A fitted model's guesses for known or invented materials (not first-principles results).

| Compound | Theory | Remark | Static dielectric constant |
|---|---|---|---|
| ZrO$_2$-La$_2$O$_3$-HfO$_2$-Al$_2$O$_3$ glass (13.6 mol% HfO$_2$, 10.2 mol% La$_2$O$_3$ and 2.8 mol% Al$_2$O$_3$, balance ZrO$_2$) | ML-DFT (r2SCAN) | a learned potential made the glass | 23 |
| amorphous Si80B20 oxynitride with 65% N | ML-DFT (r2SCAN) | a learned potential made the glass | 6.5 |
| amorphous Hf61Sr36Sc3 oxide | ML-DFT (r2SCAN) | a learned potential made the glass | 16 |
| melt-quenched amorphous Si27.2B9.1O55.5N8.3 | ML-DFT (r2SCAN) | a learned potential made the glass | 4.0 |